AuTh4Se3 in I4/mmm, neutral Th vacancy, Th-rich / ML-r²SCAN+rVV10 / defect formation enthalpy ΔHf 1.83 eV